Properties predicted by machine learning for possibly hypothetical materials (not calculations):

We ran ML-r2SCAN meta-GGA on Y6Sc4Si2Sn3P5 (space group Cmcm, #63) and found that its C33 is 148 GPa. When KTl2PO4 (space group Pmn2_1, #31) is calculated with ML-r2SCAN meta-GGA, the bandgap (r2SCAN, SOC not included) is 1.67 eV. We ran ML-r²SCAN+rVV10 on SrZrTe3 (space group Pnma, #62) and found that its C66 is 26.8 GPa. When silicon substituting for phosphorus (Si_P) in Cu4GeP8 (space group I4_1/a, #88) is calculated with ML-r²SCAN with HSE06 band edges (remark: further charges may be stable), the (+1/0) CTL below the CBM is 1.63 eV.